Source of all values: a machine-learned model estimating the named method's output, not calculations or measurements. Some random noise has been added.

The estimated HSE06 pair binding energy for neutral defects (> 0 is attractive) for Ba on Ge's site next to Ba on Si's site in zinc-blende SiGe (F-43m, an ordered alloy) is about 1.8 eV.
For the Au$_\text{i}$–Ti$_\text{Ge}$ complex in Ge, estimated HSE06 gives the pairing energy for neutral defects (> 0 is attractive) as about 2.0 eV.
When the W–Ni complex (W(Si)–Ni(i)) in diamond cubic silicon (Fd-3m) is treated with estimated HSE06, the pair binding energy for neutral defects (energy cost of separating the pair) is about 3.0 eV.
With exchange and correlation described by estimated HSE06, the complex binding energy for neutral defects (positive = bound) for the Mn–Mn complex (Mn_{Ge}–Mn_{i}) in zincblende Si0.5Ge0.5 (F-43m, ordered alloy structure) is 2.3 eV.
We consider a complex of Ta on a lattice site and O on a lattice site in diamond cubic Si (Fd-3m, no. 227), for which the estimated HSE06 pair binding energy (neutral defects, positive means attraction) is about 2.4 eV.
Estimated HSE06 puts the interstitial trapping energy for a vacancy with two Be on neighbouring lattice sites in diamond cubic Si (Fd-3m) after capturing an interstitial vanadium atom (remark: all defects neutral) at about 2.1 eV.
Estimated HSE06 puts the total binding energy (energy released on assembling the neutral cluster from isolated neutral defects) for a complex of one vacancy and two Ga and two Bi on adjoining lattice sites in diamond-cubic Ge (Fd-3m) at 4.36 eV.
For an interstitial oxygen atom added to a vacancy decorated with four Zn on adjacent substitutional sites in diamond cubic Si, we find the estimated HSE06 trapping energy (energy released when the neutral cluster binds one more neutral interstitial) to be about 1.10 eV.
